Output of a DFT surrogate for possibly hypothetical materials (not calculations)

crystal, symmetry, theory, result
YInTeO6, P-31c, ML-r²SCAN, hole polaron stabilization energy 375 meV
Ge2Mg3Cd, P63/mmc, ML-r²SCAN+rVV10, Young's modulus E 73 GPa